compound	symmetry	system	theory	solution enthalpy referenced to the pure solute element [eV]
Y	P6/mmm	dilute Sb solute	ML-r²SCAN	-2.3